Learned estimates of DFT results for real and hypothetical materials

With ML-r²SCAN+rVV10, we obtain for P-3m1 lanthanum oxyselenide (01-11) on a F-43m zinc telluride (100) substrate, lattice match 2 (remark: this method failed a lab check) a work of separation of 0.6 J/m².
Calculations on Pbcn bismuth vanadate (010) on an I4/mmm Cs₂HgO₂(001) substrate with ML-r²SCAN+rVV10 (remark: this method failed a lab check) yield a work of separation of 0.3 J/m².
With ML-r²SCAN+rVV10, we obtain for Pnma calcium zirconate (010) on a Pm-3m PdCu₃(100) substrate, lattice match 2 (remark: this method failed a lab check) a work of separation of 1.6 J/m².
Calculations on I-42d CuBSe₂(101) on a Pnma yttrium chromite (100) substrate with ML-r²SCAN+rVV10 (remark: this method failed a lab check) yield a work of separation of 1.2 J/m².